Estimated by a model fitted to DFT

crystal & symmetry & system & theory & remark & transition level below conduction band (-2/-3) [eV] \\
\hline
alpha-Al2O3 & R-3c & first-neighbour pair formed by Mn substituting for Al and Fe occupying one Al site & ML-HSE06 & shallow levels aren't counted & 0.37 \\